1. Co2Ni6MoIrW (P63/mmc, #194): ML-r²SCAN predicted band gap 0.00 eV
2. β-AlInxGa1−xO3 (x = 0.25)–β-Al1.25In0.25Ga0.5O3 heterointerface on a (−201) β-Ga2O3 substrate: an ML model of a dielectric-dependent hybrid + SOC (remark: this method failed a lab check) conduction band offset E_c(β-Al1.25In0.25Ga0.5O3) − E_c(β-AlIn0.25Ga0.75O3) 0.14 eV
3. β-Ga2O3–β-(AlxGa1−x)2O3 (x = 0.125) heterointerface on a (001) β-Al0.75In0.25GaO3 substrate: an ML model of a dielectric-dependent hybrid + SOC (remark: this method failed a lab check) valence band offset E_v(β-Ga2O3) − E_v(β-Al0.25Ga1.75O3) -0.01 eV
4. Cs3PS4 (Pnma, #62): ML-r²SCAN ε_∞ (r2SCAN) 3.42
5. Cu2NiIn (P4mm, #99): ML-r²SCAN plasma frequency ω_p 6.94 eV
6. Ti2Pt2SnSi (Pm, #6): ML-r2SCAN and r2SCAN+rVV10 ε_∞ 17.3
7. AgCuS (110)/Ge (100): ML-r2SCAN+rVV10 (remark: this method failed a lab check) work of separation W_sep 1.19 J m⁻²
8. CaMgBe4P4 (P-3m1, #164), P self-interstitial, in the growth environment that most promotes this defect: ML-r2SCAN with HSE06 band edges (remark: further charges may be stable) defect formation energy at mid-gap 3.41 eV
9. Sr3Sb14S24 (C2): ML-HSE (remark: without LO-TO splitting) highest-frequency Γ mode without LO–TO splitting 361 1/cm
10. amorphous Si50B31C19 at 2.582 g/cm³: ML-r2SCAN+rVV10 (remark: a learned potential made the glass) Young's modulus E 191 GPa
11. Bi4As2Se3 (P-3m1, #164), Cl substitutional on Se: ML-HSE (remark: further charges may be stable) (+1/0) donor level above the valence band 0.57 eV
12. amorphous cobalt-iron-boron-phosphorus (36 at.% Co, 27 at.% Fe, 16 at.% B and 21 at.% P): ML-r²SCAN (remark: a learned potential made the glass) density (d) 7.15 g/cm³
13. amorphous (La0.71Sc0.29)2O3: ML-r²SCAN (remark: a learned potential made the glass) total dielectric constant (electronic + ionic) 25.1
14. CuZn on BP (001): ML-r²SCAN interfacial energy σ 1.25 J m⁻²
15. β-(InxGa1−x)2O3 (x = 0.125)–β-Al1.25In0.25Ga0.5O3 heterointerface on a (−201) β-Ga2O3 substrate: an ML model of a dielectric-dependent hybrid + SOC (remark: this method failed a lab check) conduction band offset E_c(β-Al1.25In0.25Ga0.5O3) − E_c(β-In0.25Ga1.75O3) 0.80 eV
16. crystalline HfYN2 on a-Al2O3: ML-r²SCAN (remark: a learned potential made the glass) work of separation W_sep without relaxation 1.72 J m⁻²
17. Ba2In2O5 (Pbca): ML-r²SCAN ε_∞ 4.10
18. In0.3125Al0.375Ga0.3125As–AlSb heterointerface on a (001) InAs substrate: ML-HSE06 + SOC (remark: this method failed a lab check) valence band offset E_v(In0.3125Al0.375Ga0.3125As) − E_v(AlSb) -0.20 eV
19. Ba4Ga6O13 (P21/c, #14): ML-GGA-PBEsol shear modulus 29.0 GPa
20. Mg2Tl2Se5 homobilayer: ML-r2SCAN+rVV10 (remark: this method failed a lab check) ideal work of separation 0.284 J m⁻²
21. CsCl (110)/hexagonal MoTe2 (0001) heterojunction: ML-r2SCAN+rVV10 with HSE06 band edges valence band offset E_v(CsCl) − E_v(MoTe2) -1.75 eV
22. LuCoTe (F-43m), Te on Lu's site: ML-HSE (remark: further charges may be stable) (+1/0) donor level above the valence band 0.83 eV
23. hafnium diboride (P6/mmm, #191): ML-r²SCAN direction-averaged coefficient of linear thermal expansion (CLTE) at 300 K 5.0 ×10⁻⁶ K⁻¹
24. SrZn3O4 (Pmn21, #31): ML-HSE predicted band gap 2.88 eV